Predictions of a model fitted to DFT for real and hypothetical materials (not simulated directly)

With ML-r2SCAN, we obtain for tetragonal Mg₅Ta₂Pt₂Rh₃ [P4mm] an imaginary part of the interband dielectric function at 5 eV of 8.13.

With ML-r²SCAN+rVV10, we obtain for monoclinic CaAgN [C2/m] an imaginary part of the interband dielectric function at 5 eV of 3.97.

Calculations on tetragonal Mg₂PaAl₅Cu₂Ni₂ [P4/mmm] with ML-r2SCAN yield an imaginary part of the interband dielectric function at 5 eV of 7.45.

Calculations on tetragonal Li₃Zn [I4/mmm] with ML-r2SCAN yield an imaginary part of the interband dielectric function at 5 eV of 1.79.

With ML-r2SCAN, we obtain for orthorhombic Ca₂NiB₁₀ [Pbam] an imaginary part of the interband dielectric function at 5 eV of 6.30.

With ML-r2SCAN, we obtain for orthorhombic Y₆Pt₅Ag [Immm] an imaginary part of the interband dielectric function at 5 eV of 11.6.

Calculations on cubic Ba₂NiIrZn₆ [Fm-3m] with ML-r2SCAN yield an imaginary part of the interband dielectric function at 5 eV of 6.48.

With ML-r2SCAN, we obtain for CaAu4Y2 [R-3m] an imaginary part of the interband dielectric function at 5 eV of 6.26.

Calculations on tetragonal HoAgBi₂ [P4/nmm] with ML-r²SCAN+rVV10 yield an imaginary part of the interband dielectric function at 5 eV of 6.85.

With ML-r2SCAN, we obtain for ZnRh8Au3 [Amm2] an imaginary part of the interband dielectric function at 5 eV of 4.97.

With ML-r2SCAN, we obtain for Ca2Mg3PtAu6 [C2/m] an imaginary part of the interband dielectric function at 5 eV of 4.53.

Calculations on ScSb3Te4 [R-3m] with ML-r²SCAN+rVV10 yield an imaginary part of the interband dielectric function at 5 eV of 4.72.